Machine-learned estimates follow: all values approximate what the named method would give, and none is a calculation or measurement. Some random noise has been added.

When an interface holding 12.4 S atoms per square nanometre between Ag(111) and Al-terminated Ti2AlC(0001) (remark: this method has passed no lab check, and failed one on pairs that react) is treated with estimated r²SCAN+rVV10, the relaxed separation work is about 0.9 J/m^2.
The estimated r²SCAN+rVV10 functional places the impurity-modified work of separation for the Pt(111)/PtCoO2(01-12) interface after the addition of 10.6 atoms/nm² of F (remark: this method has passed no lab check, and failed one on pairs that react) at 2.12 J/m^2.
For Sr(001) on TiC(001) with N at a dose of 1.1e15 cm^-2 trapped beneath the film (remark: this method has passed no lab check, and failed one on pairs that react), we find the estimated r²SCAN+rVV10 film-substrate work of separation (including relaxation, with the impurity remaining on the surface where it is more stable) to be about 1.5 J/m^2.
With estimated DFT (r2SCAN), the minimum segregation energy (interface minus semiconductor interior, at the most favourable site) for an interstitial S atom at the interface of Mo on Si(110) (remark: an idealized interface) is -3.58 eV.
Here the segregation energy (energy change on moving the dopant from inside the semiconductor to its most stable interface site) for an interstitial Cr atom at the junction of amorphous Ho2Si2O7 and Si(100) (remark: an idealized interface; a learned potential made the glass) is given by estimated DFT (r2SCAN) as -2.1 eV.
Turning to the N interstitial at the buried interface of Ni3Ge-covered Si(110) (remark: an idealized interface), the estimated DFT (r2SCAN) dopant segregation energy (positive if the dopant prefers the semiconductor interior to every interface site) amounts to -1.8 eV.
For the complex binding energy (neutral pair from neutral constituents, > 0 is attractive) for Br on Ge's site next to O on Si's site in zinc-blende SiGe (F-43m, an ordered alloy), the estimated hybrid DFT (HSE06) value is about 2.5 eV.
Going by estimated hybrid DFT (HSE06), the E$_{bind}$ (> 0 is attractive) for neutral pair from neutral constituents for a Sb–Sr defect pair ($\mathrm{Sb_{Si}}$–$\mathrm{Sr_{Ge}}$) in zinc blende SiGe (an ordered alloy) should be 1.7 eV.
For the Na(110)/SrF2(111) interface with 5.6e14 atoms/cm² of Mg (remark: not checked against measurements), estimated DFT (r2SCAN) gives the work of separation as about 0.3 J/m^2.
System: one Cr atom in an interstitial position attached to the Ge2V cluster in diamond cubic Si; functional: estimated hybrid DFT (HSE06); trapping energy (energy released when the neutral cluster binds one more neutral interstitial): 2.8 eV.
Evaluating the relaxed film-substrate work of separation for a layer of Rh(111) on a substrate of ThO2(111) with a sheet density of 9.2e14 O atoms per cm² sandwiched between them (remark: this method failed a lab check: a work of adhesion's change between two substrates) with estimated r²SCAN+rVV10 gives about 1.06 J/m^2.
In the case of a single W interstitial at the interface between Mg and Si(111) (remark: an idealized interface), the best-site segregation energy from estimated DFT (r2SCAN) is -0.8 eV.
We report the estimated hybrid DFT (HSE06) interstitial detachment energy (cost of moving the added interstitial far from the cluster, all species neutral) for the defect in diamond-cubic Ge (Fd-3m) made by adding the Cl_i defect to the dopant-decorated vacancy B3V as about 4.17 eV.
This section concerns the Zn(0001)/NbB(111) junction incorporating an amount of C equivalent to 1/2 ML (remark: this method has passed no lab check, and failed one on pairs that react), whose work of separation in estimated r²SCAN+rVV10 is about 0.8 J/m^2.
Entry for Nb2O5(111) covered first with 0.64 ML of B and then with Au(111) (remark: this method failed a lab check: a work of adhesion's change between two substrates): estimated r²SCAN+rVV10 relaxed work of separation = 1.4 J/m^2.
Question: For the RuAl(110)/WC-terminated W2C(110) interface with C at 0.58 monolayer coverage (remark: not checked against measurements), what is the work of separation in estimated DFT (r2SCAN)? Answer: about 3.2 J/m^2.
System: the Co_i defect at the interface that Si(100) forms with YZn (remark: an idealized interface); functional: estimated DFT (r2SCAN); solute segregation energy (energy with the dopant at its preferred interface site less that with it in the semiconductor): -1.8 eV.
